Surrogate-model predictions for possibly hypothetical materials (not calculations):

Calculations on amorphous As77Mg23 oxynitride with 12% N with an ML model of a learned potential yield a density (d) of 3.74 g/cc.
Calculations on Cd(0001) on YVO4(100) (zircon structure) with ML-r2SCAN+rVV10 with HSE06 band edges yield an electron injection barrier of 0.25 eV.
With ML-HSE, we obtain for triclinic Sc2Ca2O5 (P-1) a static k value of 15.6.
Calculations on Fe (110) on KCl (001) with ML-r2SCAN+rVV10 with HSE06 band edges yield an electron injection barrier of 2.33 eV.
Calculations on tetragonal AuCsBr3 (I4/mmm) with ML-r2SCAN and r2SCAN+rVV10 yield a static k value of 17.5.
With an ML model of a dielectric-dependent hybrid+SOC, we obtain for a SrZrO3/AgTaO3 heterostructure on a (001) SrZrO3 substrate (remark: this method failed a lab check) a conduction band step from SrZrO3 to AgTaO3 of -1.67 eV.
Calculations on Re (0001) on Ti2N (101) with ML-r2SCAN+rVV10 (remark: this method failed a lab check) yield an interfacial work of separation of 3.71 J/m2.
With ML-r2SCAN+rVV10, we obtain for SrCa2Br6 (C2/m) an effective mass of electrons of 0.65 m₀.
With ML-r²SCAN, we obtain for cubic IrCa2 (Fm-3m) an electrical resistivity at 300 K of 33.6 micro-ohm cm.
With ML-HSE06+SOC, we obtain for In0.25Ga0.75N/Al0.625Ga0.375N on GaN(0001) (remark: this method failed a lab check) a valence band step from Al0.625Ga0.375N to In0.25Ga0.75N of 0.66 eV.
With ML-r²SCAN, we obtain for tetragonal Pd3RhBe2Ge4 (P-4m2) a bare plasma frequency ωpl of 4.84 eV.
With ML-r²SCAN, we obtain for ZrO2 covered by Nb3V (remark: a learned potential made the glass; this method failed a lab check) a gate electrode EWF of 3.89 eV.
With ML-r²SCAN, we obtain for a neutral S vacancy in tetragonal BiSr2S2 (I4/mmm) (S-rich) an E_form of 3.48 eV.
Calculations on BaCaCoO4 (I4/mmm) with ML-GGA-PBEsol yield an electrical resistivity at 300 K of 51 micro-ohm cm.
With ML-HSE, we obtain for tetragonal RhSnZn3Mg2 (P4mm) an estimated bandgap of 0.00 eV.
With ML-r2SCAN+rVV10, we obtain for TlNdS2 (R-3m) an effective mass of electrons of 0.94 m₀.